Within ML-DFT-r2SCAN, a crystalline Hf₃VC₄ gate on Al₂O₃ (remark: a learned potential made the glass; this method failed a lab check) is found to have an effective work function of 4.16 eV.
Within ML-DFT-r2SCAN, La3Ir on amorphous HfO2 (remark: a learned potential made the glass; this method failed a lab check) is found to have an effective work function of 3.28 eV.
a crystalline Ni₃HfN₄ gate on Al₂O₃, interfacial oxygen 4.5 nm⁻² was studied in ML-DFT-r2SCAN (remark: a learned potential made the glass; this method failed a lab check), where its effective work function equals 5.01 eV.
Within ML-DFT-r2SCAN, a crystalline Ti₃Hf gate on ZrO₂ (remark: a learned potential made the glass; this method failed a lab check) is found to have an effective work function of 3.55 eV.
a crystalline Ni₃Ag gate on HfO₂ was studied in ML-DFT-r2SCAN (remark: a learned potential made the glass; this method failed a lab check), where its effective work function equals 4.48 eV.
Within ML-DFT-r2SCAN, a MnSr gate on HfO₂ (remark: a learned potential made the glass; this method failed a lab check) is found to have an effective work function of 3.24 eV.
Within ML-DFT-r2SCAN, a Fe₃Sn gate on SiO₂ (remark: a learned potential made the glass; this method failed a lab check) is found to have an effective work function of 4.44 eV.
Within ML-DFT-r2SCAN, a crystalline MoScN₂ gate on Al₂O₃ (remark: a learned potential made the glass; this method failed a lab check) is found to have an effective work function of 3.39 eV.
a crystalline Ag₃Ni gate on HfSiO₄ was studied in ML-DFT-r2SCAN (remark: a learned potential made the glass; this method failed a lab check), where its effective work function equals 4.55 eV.
HfOs on amorphous HfSiO4 was studied in ML-DFT-r2SCAN (remark: a learned potential made the glass; this method failed a lab check), where its effective work function equals 4.05 eV.
a Mo₃Pt gate on SiO₂ was studied in ML-DFT-r2SCAN (remark: a learned potential made the glass; this method failed a lab check), where its effective work function equals 4.27 eV.
Within ML-DFT-r2SCAN, crystalline AuRu on amorphous ZrO2 with 7 O/nm² between them (remark: a learned potential made the glass; this method failed a lab check) is found to have an effective work function of 5.87 eV.